These calculated values have been blurred a little, so none is exact

When sulfur diffusing interstitially in α-quartz SiO2 (q=0) is calculated with approximate DFT-r2SCAN, the migration barrier (along [0 0 1]) is 1.31 eV.
We ran approximate DFT-HSE06 on As on Si's site next to vanadium (V, which isn't a vacancy) on Si's site in 4H-SiC in P63mc and found that its binding energy (positive if they attract) (between neutral defects) is 1.65 eV.